To the reader: each result here is what a machine-learned model estimates the named functional would give, not a calculation or measurement. Some random noise has been added.

Within the ML-r²SCAN approximation, the relaxed separation energy per unit area for a layer of Sc(0001) on a substrate of B-terminated HfB2(0001) with a sheet density of 3.4e14 O atoms per cm² sandwiched between them (remark: not checked against measurements) takes the value 6.5 J/m².
In this work, the work of separation for a film of Ca(111) on ScB2(10-11) with 1.2e15 Al atoms per square centimetre at the interface (remark: not checked against measurements) at the ML-r²SCAN level is about 1.6 J/m².
ML-r²SCAN best-site segregation energy (interface minus semiconductor interior) for the Mn interstitial at the junction of TiAl (L10) and Si(111) (remark: an idealized interface): -2.54 eV.
If you need the segregation energy (best interface site versus semiconductor bulk, negative values favour pile-up) for interstitial W at the boundary between SiGe(001) and a film of ScTaO4 (remark: an idealized interface; a learned potential made the glass), ML-r²SCAN gives 0.3 eV.
